Rough figures, taken from calculations and perturbed at random.

Entry for the H_i–C_N pair in β-Si3N4 (P63/m): approximate hybrid DFT (HSE06) metastable (−/2−) level's depth below the conduction band minimum = 2.18 eV.
Estimated metastable (0/−) level's depth below the conduction band minimum for the F_O–Cl_O pair in m-ZrO2 (approximate hybrid DFT (HSE06)): about 0.1 eV.
For a system consisting of the F_i–Ge_Zr pair in m-ZrO2 (remark: Ge_Zr–F_i can rearrange into a lower defect), the approximate hybrid DFT (HSE06) metastable (+/0) level's depth below the conduction band minimum is about 5.29 eV.
With exchange and correlation described by approximate hybrid DFT (HSE06), the metastable (2−/3−) level's depth below the conduction band minimum for the Va_Zr–Si_Hf pair in HfZrO4 (Pc, ordered arrangement of the alloy atoms) (remark: Si_Hf–v_Zr can rearrange into a lower defect) is 3.88 eV.
For the metastable (0/−) level's depth below the conduction band minimum for the Lu_Hf–Al_Hf pair in monoclinic HfO2 (remark: the host may rearrange around Al_Hf–Lu_Hf(0)), the approximate hybrid DFT (HSE06) value is 4.51 eV.
Entry for As on Si's site next to As on Si's site in α-quartz SiO2 (P3221) (remark: the host may rearrange around As_Si–As_Si(0)): approximate hybrid DFT (HSE06) metastable (0/−) level's depth below the conduction band minimum = 2.43 eV.
For the metastable (2−/3−) level's depth below the conduction band minimum for the O_i–H_i pair in beta-Si3N4 (P63/m), the approximate hybrid DFT (HSE06) value is about 1.81 eV.
Using approximate hybrid DFT (HSE06), we find that the metastable (+/0) level's depth below the conduction band minimum for the Va_O–Si_Hf pair in baddeleyite-type HfO2 is 1.69 eV.
Within approximate hybrid DFT (HSE06), the metastable (−/2−) level's depth below the conduction band minimum for the Ge_Zr–Al_Zr pair in monoclinic ZrO2 comes to 0.92 eV.
The approximate hybrid DFT (HSE06) number for the metastable (3+/2+) level's depth below the conduction band minimum of Al on Ga's site next to interstitial Ga in beta-Ga2O3 (C2/m) is about 0.02 eV.
Modelling the N_i–N_i pair in wurtzite AlN (P63mc) (remark: the host may rearrange around N_i–N_i(-4); N_i–N_i(-4) may not be converged) with approximate hybrid DFT (HSE06), one finds that the metastable (3−/4−) level's depth below the conduction band minimum is about 0.93 eV.
